Machine-learning estimates, not calculations

At the surrogate DFT-r2SCAN level, diffusion of nitrogen-site tellurium via nitrogen vacancies in rocksalt ZrN (Fm-3m, cubic) shows a migration barrier of 4.02 eV.
According to ML-predicted DFT-r2SCAN, migration of the boron interstitial in zincblende GaP (F-43m, cubic) (q = +3) has a migration barrier of 1.28 eV.
At the ML-DFT-r2SCAN level, diffusion of cadmium-site germanium via cadmium vacancies in zincblende CdTe (F-43m, cubic) (q = -2) shows a migration barrier of 1.56 eV.
At the surrogate DFT-r2SCAN level, diffusion of titanium-site yttrium via titanium vacancies in anatase TiO2 (I41/amd, tetragonal) (q = -5) shows a migration barrier of 2.41 eV.
According to ML-predicted DFT-HSE06, migration of the carbon interstitial in wurtzite BeO (P63mc, hexagonal) (q = +4) has a migration barrier of 2.62 eV.
At the ML-estimated DFT-r2SCAN level, migration of the gold interstitial in zincblende GaSb (F-43m, cubic) (q = +1) shows a migration barrier of 0.36 eV.
At the estimated DFT-r2SCAN level, diffusion of carbon-site arsenic via carbon vacancies in 4H-SiC (P63mc, hexagonal) (q = +2) shows a migration barrier of 4.6 eV.
At the ML-estimated DFT-r2SCAN level, migration of the gallium interstitial in rhombohedral LaAlO3 (R-3c, rhombohedral) (q = +3) shows a migration barrier of 1.11 eV.
At the ML-estimated DFT-r2SCAN level, diffusion of aluminum-site iodine via aluminum vacancies in fcc Al (Fm-3m, cubic) shows a migration barrier of 1.02 eV.
According to ML-DFT-r2SCAN, migration of the tungsten interstitial in zincblende ZnTe (F-43m, cubic) (q = +2) has a migration barrier of 1.22 eV.
According to estimated DFT-r2SCAN, diffusion of oxygen-site silicon via oxygen vacancies in monoclinic ZrO2 (P21/c, monoclinic) (q = 0) has a migration barrier of 2.6 eV.
At the surrogate DFT-r2SCAN level, diffusion of indium-site molybdenum via indium vacancies in bixbyite In2O3 (Ia-3, cubic) (q = -2) shows a migration barrier of 3.02 eV.
At the estimated DFT-HSE06 level, migration of the vanadium interstitial in zincblende AlAs (F-43m, cubic) (q = +3) shows a migration barrier of 1.52 eV.
At the ML-estimated DFT-r2SCAN level, migration of the hafnium interstitial in orthorhombic YF3 (Pnma, orthorhombic) (q = +4) shows a migration barrier of 2.39 eV.
At the ML-estimated DFT-r2SCAN level, migration of the lutetium interstitial in hexagonal BN (P63/mmc, hexagonal) (q = +3) shows a migration barrier of 0.72 eV.
At the ML-predicted DFT-HSE06 level, migration of the iodine interstitial in zircon-type ZrSiO4 (I41/amd, tetragonal) (q = +1) shows a migration barrier of 0.3 eV.